A fitted model's guesses for known or invented materials (not calculations)

1. Mg5Ni6Ga (space group Immm): ML-r²SCAN reflectance (450 nm) 43.0 %
2. triclinic HfV14Ni3SnIr (space group P-1, no. 2): ML-r²SCAN reflectance (450 nm) 58.2 %
3. tetragonal InPd2Cu (space group I4/mmm, no. 139): ML-r²SCAN reflectance (450 nm) 50.8 %
4. rhombohedral HfPtCo6 (space group R-3m, no. 166): ML-r²SCAN reflectance (450 nm) 56.4 %
5. rhombohedral Sr2NiIr (space group R3m, no. 160): ML-r2SCAN+rVV10 reflectance (450 nm) 44.3 %
6. monoclinic Ca4PtIn3 (space group Pm, no. 6): ML-r²SCAN reflectance (450 nm) 49.4 %
7. tetragonal TiWN (space group P4/nmm, no. 129): ML-r²SCAN reflectance (450 nm) 48.8 %
8. orthorhombic FeGe2RuRh2 (space group Ima2, no. 46): ML-r²SCAN reflectance (450 nm) 52.5 %
9. Fe2NiB12 (space group Cccm): ML-r²SCAN reflectance (450 nm) 40.3 %
10. tetragonal Rh4CuIn3 (space group P4/mmm, no. 123): ML-r²SCAN reflectance (450 nm) 51.2 %
11. orthorhombic HfAu4Sb (space group Cmmm, no. 65): ML-r²SCAN reflectance (450 nm) 56.5 %
12. orthorhombic Sr2InPdN (space group Cmcm, no. 63): ML-r²SCAN reflectance (450 nm) 37.7 %
13. SrSi2Ag2Ga2 (space group R-3m): ML-r²SCAN reflectance (450 nm) 53.2 %
14. orthorhombic Sr3In8Ga3 (space group Immm, no. 71): ML-r²SCAN reflectance (450 nm) 69.0 %
15. orthorhombic Pt2SnGa (space group Pmmn, no. 59): ML-r²SCAN reflectance (450 nm) 51.2 %
16. tetragonal Ba2Sc2Bi2P (space group I4/mmm, no. 139): ML-r2SCAN+rVV10 reflectance (450 nm) 40.0 %